Machine-learning estimates, not calculations

* PtSn(10-10) [P63/mmc]/Se(10-10) [P3121] stack: ML-estimated r²SCAN+rVV10 (remark: this method failed a lab check: work of separation) work of separation 0.67 J/m²
* CrSb(0001) [P63/mmc]/Ac(111) [Fm-3m] stack: ML-estimated r²SCAN+rVV10 work of separation 2.16 J/m²